Rough figures, taken from calculations and perturbed at random

We ran approximate hybrid DFT (HSE06) on an O-on-N substitution next to a missing N atom in GaN (gallium(III) nitride) and found that its ε(2+/+) − E$_{v}$ is 2.67 eV.
When a La-on-Zr substitution next to a Sc-on-Hf substitution in monoclinic ordered Hf$_{0.5}$Zr$_{0.5}$O$_{2}$ (Pc) (ordered alloy structure) is calculated with approximate hybrid DFT (HSE06) (remark: the host may rearrange around La_Zr–Sc_Hf(+2); the host may rearrange around La_Zr–Sc_Hf(+1)), the ε(2+/+) − E$_{v}$ is 0.38 eV.
We ran approximate hybrid DFT (HSE06) on an In-on-Hf substitution next to a Ta-on-Hf substitution in baddeleyite-type hafnia and found that its ε(+/0) − E$_{v}$ is 0.13 eV.
When a B-on-C substitution next to interstitial C in 4H-silicon carbide (P6$_{3}$mc) is calculated with approximate hybrid DFT (HSE06) (remark: B_C–C_i(+3) has rearranged away from the named sites; B_C–C_i(+2) has rearranged away from the named sites), the ε(3+/2+) − E$_{v}$ is 0.62 eV.
We ran approximate hybrid DFT (HSE06) on Hf on Zr's site next to Sc on Zr's site in monoclinic ZrO2 (P21/c) and found that its ε(0/−) − E$_{v}$ is 0.27 eV.
When a Be-on-Ga substitution next to a Ca-on-Ga substitution in monoclinic gallium(III) oxide is calculated with approximate hybrid DFT (HSE06), the ε(0/−) − E$_{v}$ is 2.24 eV.
When Li on Zn's site next to interstitial H in InGaZnO4 (P2/m) (an ordered alloy) is calculated with approximate hybrid DFT (HSE06), the ε(+/0) − E$_{v}$ is 0.47 eV.
When a C-on-N substitution next to a missing O atom in sinoite (disilicon dinitride oxide) is calculated with approximate hybrid DFT (HSE06), the ε(0/−) − E$_{v}$ is 2.85 eV.